formula, symmetry, case, functional, remark, result
Rb2V(PO4)2, "P-1, no. 2", (100) facet, ML-r²SCAN+U+rVV10, -, specific surface energy 0.44 J/m^2
calcium ferrite-type strontium indate, -, "tin-on-indium substitution, growth conditions giving the lowest defect formation energy", ML-r²SCAN with HSE06 band edges, further charges may be stable, E_form (EF at midgap) -1.17 eV
KPd2S3, "R-3m, no. 166", -, ML-r²SCAN and r²SCAN+rVV10, -, εs 11.2
Ba3Sr4O7, "Immm, no. 71", boron-on-oxygen substitution, ML-hybrid DFT (HSE06), further charges may be stable, E(+1/0) - E_VBM 2.57 eV
CsHg(CO3)F, "P-62m, no. 189", -, ML-DFT (r2SCAN), -, effective mass (holes) 4.5 m0
LiVS2 (lithium vanadium disulfide), "P63/mmc, no. 194", -, ML-hybrid DFT (HSE06), -, ε∞ 10.7
Ni(001) on NaTaO3(120) (orthorhombic perovskite structure), -, -, ML-r²SCAN+rVV10 with HSE06 band edges, -, n-type SBH 0.36 eV
Ce8Y12Ga5As5S10, "P4/nmm, no. 129", -, ML-DFT (r2SCAN), -, rigidity modulus 50 GPa
Ni3Si2, "P21/m, no. 11", (001) facet, ML-DFT (r2SCAN), -, specific surface energy 1.89 J/m^2
Pnma SnS(100) on F-43m GaP(110), -, -, ML-r²SCAN+rVV10, this method failed a lab check, work of separation 0.40 J/m^2
Nd3AgGeSe7, "P63, no. 173", native silver interstitial, ML-hybrid DFT (HSE06), further charges may be stable; 4f levels left out, E(+1/0) - E_VBM 1.93 eV
GeSi2O6, "C2/c, no. 15", tellurium-on-oxygen substitution, ML-hybrid DFT (HSE06), further charges may be stable, E(0/-1) - E_VBM 5.93 eV